Machine-learning estimates, not calculations

Formula & Method & Work of separation per unit area [J/m^2] \\
\hline
trigonal BaMg$_2$Bi$_2$(10$\bar{1}$1)/tetragonal AlGaAs$_2$(112) [zincblende (110)] & estimated r2SCAN+rVV10 & 0.59 \\